# ML estimates

When crystalline ReW deposited on a-Al2O3, with 4.5 O/nm² at the interface is calculated with ML-r2SCAN meta-GGA (remark: a learned potential made the glass), the ideal work of separation with unrelaxed surfaces is 2.00 J/m2. We ran ML-r2SCAN+rVV10 on Cs2SiTe2Se [C2/m] and found that its me* is 1.18 m0. We ran ML-r2SCAN with HSE06's shift on a-Si–As–Se (38 at.% Si, 26 at.% As and 36 at.% Se) (remark: a learned potential made the glass; this method failed a lab check) and found that its predicted Tauc gap is 1.76 eV. We ran ML-r2SCAN+rVV10 on orthorhombic C8H18ClLiN2O4 [Fdd2] and found that its effective mass of holes is 14.2 m0. When rhombohedral Pd6Ba2GeAs [R-3m] is calculated with ML-r2SCAN meta-GGA, the bulk modulus B0 is 90 GPa. We ran ML-r2SCAN meta-GGA on the (111) surface of Ba3Y4Ni6As9 [P4/nmm] and found that its work function is 3.54 eV. When a (010)-oriented orthorhombic Cu5Sc surface [Cmmm] is calculated with ML-RPBE, the ΔE_CO* (RPBE) is -1.02 eV. When Al(111) on InTaO4(010) (wolframite structure) is calculated with ML-r2SCAN+rVV10 with HSE06 band edges, the n-type barrier height is 1.09 eV.